Machine-learning estimates, not calculations

- Fe3O4(100) (Fd-3m) grown on RbN3(112) (I4/mcm): ML-estimated r²SCAN+rVV10 (remark: this method failed a lab check: work of separation) work of separation per unit area 1 J/m^2
- Ta(100) (Im-3m) grown on SrHg(100) (Pm-3m): ML-estimated r²SCAN+rVV10 work of separation per unit area 2.3 J/m^2
- CuTe(001) (Pmmn) grown on TiW(100) (Fd-3m) [bcc (100)]: ML-estimated r²SCAN+rVV10 work of separation per unit area 2.4 J/m^2
- Ho(0001) (P63/mmc) grown on YB2(10-11) (P6/mmm): ML-estimated r²SCAN+rVV10 work of separation per unit area 2.7 J/m^2
- BiAlO3(11-20) (R3c) grown on Y3TaO7(100) (C2221): ML-estimated r²SCAN+rVV10 work of separation per unit area 1.6 J/m^2
- CdTe(110) (F-43m) grown on Gd3BiO3(100) (C2/m): ML-estimated r²SCAN+rVV10 work of separation per unit area 0.5 J/m^2
- P6/mmm BaAg5(11-21) on Pnma Ir2Si(010): ML-estimated r²SCAN+rVV10 work of separation per unit area 2.4 J/m^2
- Ag2F(10-10) (P-3m1) grown on Ta2Si(211) (I4/mcm): ML-estimated r²SCAN+rVV10 work of separation per unit area 2.7 J/m^2
- Imm2 Cu2GeTe3(101) on P63mc Ru7B3(0001): ML-estimated r²SCAN+rVV10 work of separation per unit area 3.1 J/m^2
- Pd2Si(10-10) (P-62m) grown on RbAlF4(111) (P4/mbm): ML-estimated r²SCAN+rVV10 (remark: this method failed a lab check: work of separation) work of separation per unit area 0.4 J/m^2
- ZrO2(100) (Pca21) grown on Ba2ZnSb2(010) (Ibam): ML-estimated r²SCAN+rVV10 work of separation per unit area 0.9 J/m^2
- LaRu2(100) (Fd-3m) grown on BaSrTi2O6(100) (I4mm) [perovskite (110)]: ML-estimated r²SCAN+rVV10 (remark: this method failed a lab check: work of separation) work of separation per unit area 1.7 J/m^2
- NbAu2(10-10) (P6/mmm) grown on Hf3Ge2(110) (P4/mbm): ML-estimated r²SCAN+rVV10 work of separation per unit area 4.3 J/m^2
- SrRuO3(010) (Pnma) grown on Nb3Sn(100) (Pm-3n): ML-estimated r²SCAN+rVV10 work of separation per unit area 4.3 J/m^2
- Fe(110) on NbB(010) (CrB structure): ML-estimated r²SCAN+rVV10 (remark: this method has passed no lab check, and failed one on pairs that react) interface separation energy 4.4 J/m^2
- Pm-3m Fe4N(100) on P63mc ZnO(11-20): ML-estimated r²SCAN+rVV10 (remark: this method failed a lab check: work of separation) work of separation per unit area 2.4 J/m^2